ML-r²SCAN gives Ge(TeO₃)₂ in P2₁/c a F_vib(1000 K) of -217 meV per atom.

ML-r2SCAN+U predicts that Rb2FeTiO4 in I-4 has a F_vib(1000 K) of -317 meV per atom.